Values estimated by a neural network for known or invented materials (not simulated directly)

At the ML-hybrid DFT (HSE06) level, RaYCuTe3 in Cmcm, No. 63 shows a predicted band gap of 1.2 eV. According to ML-hybrid DFT (HSE06), Ag6At2ICl18 in P-1, No. 2 has a predicted band gap of 0.5 eV. At the ML-DFT (r2SCAN) level, Na9Ag3Se4S2 in Ibam shows an isotopically pure average lattice thermal conductivity at 300 K (r2SCAN, BTE) of 0.8 W/(m·K). At the ML-r2SCAN, without spin-orbit coupling, over all directions level, K3BN2 in R-3c shows an average electron effective mass of 0.5 m0.